formula & symmetry & system & functional & remark & result \\
\hline
Zr6FeAl2/BAs(110) & - & - & ML-r2SCAN & - & interface energy E_int -0.17 J/m² \\
Sb11Au7Si2 & C2/m & - & ML-r2SCAN & - & modulus of rigidity (G) 28.1 GPa \\
MoAl5 & P6322 & neutral Mo vacancy, Mo-rich & ML-r2SCAN & - & energy of formation 3.14 eV \\
non-crystalline Si0.64Mg0.36OxNy (N/(N+O) = 0.2) & - & - & ML-r²SCAN with HSE06's shift & a learned potential made the glass; this method failed a lab check & estimated Tauc gap 5.53 eV \\
Mg4NaP3 & P4/mmm & - & ML-r²SCAN+rVV10 & - & K0 43.8 GPa \\
Mn3Ga(001) (I4/mmm) on ScAlN2(010) (Pmc2_1) [wurtzite (10-10)], fit 2 & - & - & ML-r²SCAN+rVV10 & this method failed a lab check & W_sep 2.30 J/m² \\
MoBe15O16 & I-42m & - & ML-r2SCAN & - & E_f -2.73 eV atom⁻¹ \\
amorphous HfO2/Ga3Fe interface & - & - & ML-r2SCAN & a learned potential made the glass & unrelaxed work of adhesion 0.86 J/m² \\
InIr3Sb4S4 & R3 & - & ML-r2SCAN & - & modulus of rigidity (G) 74 GPa \\
1L GaSe on a Hf(0001) electrode & - & - & ML-r²SCAN+rVV10 with HSE06 band edges & this method failed a lab check & n-type SBH 1.60 eV \\
Ga2AsP & I-42d & (001) slab, from the bulk band edges & ML-r2SCAN & - & valence band maximum below the vacuum level 4.95 eV \\
Al4Ge3O12 & I-42d & temperature: 300 & ML-r2SCAN & - & Tr(κL)/3 of the isotopically pure material at room temperature (BTE, r2SCAN functional) 17.4 W m⁻¹ K⁻¹ \\
CuLa2BaO5 & Pnma & (001) slab, from the bulk band edges & ML-r2SCAN & - & valence band maximum below the vacuum level 3.65 eV \\
Ga4Y9La3O24 & R3 & - & ML-r²SCAN+rVV10, averaged at 300 K & - & direction-averaged hole mass 5.1 m_0 \\
PtC2O6 & P4_2/mmc & - & ML-evGW0 & - & estimated VBM–CBM gap 3.78 eV \\
MnUO5 & Pcca & at 300 K & ML-r²SCAN+U & - & phonon thermal conductivity of the isotopically pure crystal 9.3 W m⁻¹ K⁻¹ \\